Machine-learning estimates for possibly hypothetical materials (not first-principles results).

We ran ML-r2SCAN on Sr2RhHfO6 [Fm-3m] (remark: without LO-TO splitting) and found that its highest optical phonon frequency at Γ is 833 1/cm.

We ran ML-r2SCAN on Mn2CaMoO6 [I-4] (remark: without LO-TO splitting) and found that its highest optical phonon frequency at Γ is 796 1/cm.

When orthorhombic KClO4 is calculated with ML-r2SCAN (remark: without LO-TO splitting), the highest optical phonon frequency at Γ is 1187 1/cm.

We ran ML-r2SCAN on YZrSi3N2O8 [Pmc21] (remark: without LO-TO splitting) and found that its highest optical phonon frequency at Γ is 1317 1/cm.

We ran ML-r2SCANh on Sr3Ta2O8 [P21] (remark: without LO-TO splitting) and found that its highest optical phonon frequency at Γ is 860 1/cm.

When Cs2Zn2(MoO4)3 [P213] is calculated with ML-HSE06 (remark: without LO-TO splitting), the highest optical phonon frequency at Γ is 993 1/cm.

When Ti3Ni4As4 [I-42m] is calculated with ML-r2SCAN+rVV10 (remark: without LO-TO splitting), the highest optical phonon frequency at Γ is 323 1/cm.

When AlVO3 [Cmcm] is calculated with ML-r2SCAN+U (remark: without LO-TO splitting), the highest optical phonon frequency at Γ is 846 1/cm.